This document contains no calculations or measurements, only machine-learned estimates of what each named method would give. Some random noise has been added.

For the Ga_Si substitutional defect at an interface site in the TaN/SiGe(110) stack (remark: an idealized interface), the segregation energy per atom (most stable interface position minus a position inside the semiconductor) expected from ML-predicted r2SCAN is -0.8 eV.
When the Co(0001)/molybdenum disilicide-type WSi2(001) interface with Si at a coverage of 0.42 ML (remark: this method has passed no lab check, and failed one on pairs that react) is treated with ML-predicted r2SCAN+rVV10, the impurity-modified work of separation is 2.8 J/m2.
For the pair dissociation energy (energy needed to split the neutral pair into isolated neutral defects) for Ge with an interstitial H atom sitting right next to Br on the Ge sublattice, the ML-predicted HSE06 value is 1.7 eV.
With ML-predicted HSE06, the defect binding energy (pair and separate parts all uncharged, positive means bound) for BAs (F-43m) containing a vacancy on the As sublattice and one Ta atom in place of a host B atom as nearest neighbours is 4.3 eV.
Using ML-predicted HSE06, we find that the defect-pair binding energy (all species neutral, positive for attraction) for substitutional vanadium on the Ge site adjacent to a substitutional vanadium atom in Ge (Fd-3m) is about 1.4 eV.
If ML-predicted r2SCAN is used for the Li/SiGe(001) heterointerface hosting C on a host lattice site (remark: an idealized interface), the resulting interface segregation energy (lowest-energy interface site minus semiconductor bulk site) is -0.6 eV.
This section concerns the nearest-neighbour pair of substitutional Cl on the O site and Cr at a site normally held by Zn in wurtzite ZnO, whose binding energy (drop in energy from two distant neutral defects to one neutral pair) in ML-predicted HSE06 is about 0.5 eV.
Result for the first-neighbour pair formed by the O vacancy and the Fe_Sn substitutional defect in SnO, ML-predicted HSE06 level, pair binding energy (neutral charge states, negative if unbound): 0.75 eV.
[ML-predicted HSE06] The binding energy for the W interstitial directly beside interstitial Mn in SiGe, ordered as zinc blende (the real alloy is random) (remark: all defects neutral) is 0.78 eV.
The entry for substitutional Si on the Ge site at the Zr2Si/Ge(001) interface (remark: an idealized interface) records the ML-predicted r2SCAN interface segregation energy (lowest-energy interface site minus semiconductor bulk site) as about -0.26 eV.
The ML-predicted HSE06 prediction for the pair binding energy (neutral charge states, negative if unbound) of an extra Mn atom between lattice sites and Mn substituting for Ge on neighbouring sites in Ge is about 2.42 eV.
[ML-predicted HSE06] The incremental binding energy (separate cluster and interstitial minus the combined complex, all neutral) for the complex formed when the F interstitial joins a vacant site bordered by four N in substitutional positions in germanium is about 1.7 eV.
Density functional theory with ML-predicted HSE06 puts the pairing energy (isolated neutral defects minus neutral pair, positive if bound) for a pair of adjacent defects in ZnSe comprising one Na atom in an interstitial position and Li substituting for Zn at 2.8 eV.
The ML-predicted HSE06 prediction for the pair stabilization energy (energy saved by combining two neutral defects into a neutral complex) of one Fe atom in place of a host Zn atom as a nearest neighbour of a single Ti interstitial in zinc-blende ZnTe is 2.3 eV.
Our ML-predicted HSE06 estimate of the pairwise binding energy for an extra Al atom between lattice sites next to the Te_C substitutional defect in diamond (remark: all defects neutral) is -0.1 eV.
ML-predicted r2SCAN+rVV10 | a film of Ag(111) on calcium hexaboride-type YB6(111) with an amount of H equivalent to 0.62 ML at the interface (remark: this method has passed no lab check, and failed one on pairs that react) | relaxed separation work (lower of the values for leaving the impurity on the film or on the substrate) | 0.9 J/m²
